Please note that all values here are machine-learned estimates of the indicated method's results, not actual calculations or measurements. Some random noise has been added.

In estimated r2SCAN, the segregation energy associated with substitutional Zn where YB2 (relaxed from COD 1510853) meets Si(001) (remark: an idealized interface) is -1.88 eV.
The segregation energy (negative when the best interface site is more stable than a site inside the semiconductor) that estimated r2SCAN assigns to Ge on a host lattice site where amorphous Hf0.5Zr0.5O1.45N0.36 meets Si(001) (remark: an idealized interface; a learned potential made the glass) is -0.1 eV.
The segregation energy per dopant atom for In on a host lattice site at the Cr (bcc)/SiGe(110) interface (remark: an idealized interface), according to estimated r2SCAN, is -0.97 eV.
According to estimated r2SCAN, the best-site segregation energy (interface minus semiconductor interior) for the N_Si substitutional defect at the Ti (hcp)/Si(001) interface (remark: an idealized interface) equals -3.64 eV.
According to estimated r2SCAN, the interfacial dopant segregation energy for an interstitial Mo atom at the interface of V3Si on Ge(110) (remark: an idealized interface) equals about -3.5 eV.
Method: estimated r2SCAN; property: segregation energy (energy change on moving the dopant from inside the semiconductor to its most stable interface site); structure: the Au interstitial at the ScSb (relaxed from COD 1527139)/Ge(001) interface (remark: an idealized interface); value: -2.55 eV.
For one W atom in an interstitial position at the interface that Si(001) forms with Ta2B (relaxed from COD 1511330) (remark: an idealized interface), the segregation energy (best interface site versus semiconductor bulk, negative values favour pile-up) expected from estimated r2SCAN is about -2.4 eV.
For the Zn_Si substitutional defect at the buried interface of amorphous CaO-covered Si(001) (remark: an idealized interface; a learned potential made the glass), estimated r2SCAN gives the interface segregation energy (lowest-energy interface site minus semiconductor bulk site) as -0.3 eV.
For a single Al atom replacing Si at the Rh3Se8 (relaxed from COD 9008145)/Si(001) interface (remark: an idealized interface), the bulk-to-interface transfer energy (dopant energy at the best interface site minus that in the semiconductor) at the estimated r2SCAN level of theory is -2.0 eV.
Density functional theory with estimated r2SCAN puts the segregation energy (best interface site versus semiconductor bulk, negative values favour pile-up) for P at a site normally held by Si at the plane of contact between TiIr and Si(110) (remark: an idealized interface) at -1.0 eV.
As for the Ag_i defect at the plane of contact between TaRu (relaxed from COD 1523017) and Si(111) (remark: an idealized interface), the segregation energy (final minus initial energy as the dopant leaves the semiconductor interior for the best interface site) with estimated r2SCAN comes out at about -2.31 eV.
Question: For one H atom in an interstitial position at the plane of contact between TaC and Ge(110) (remark: an idealized interface), what is the segregation energy per dopant atom in estimated r2SCAN? Answer: about -0.6 eV.
The value we adopt for the estimated r2SCAN solute segregation energy (energy with the dopant at its preferred interface site less that with it in the semiconductor) of an interstitial F atom at the buried interface of ZrIr3-covered Si(111) (remark: an idealized interface) is -1.5 eV.
For reference, the estimated r2SCAN interfacial segregation energy (energy at the preferred interface site, taking the semiconductor interior as zero) for the Mg-on-Si substitution at the SiGe(110) face beneath a layer of Cd (remark: an idealized interface) is -1.5 eV.
In estimated r2SCAN, the bulk-to-interface segregation energy associated with interstitial C at the interface that SiGe(001) forms with Gd (remark: an idealized interface) is -4.9 eV.
As for an interstitial Ni atom at the interface that Si(111) forms with Lu (remark: an idealized interface), the interfacial segregation energy with estimated r2SCAN comes out at -2.08 eV.
If estimated r2SCAN is used for interstitial vanadium at an interface site in the Ni3Ge (Cu3Au type)/Si(001) stack (remark: an idealized interface), the resulting minimum segregation energy (interface minus semiconductor interior, at the most favourable site) is -1.8 eV.
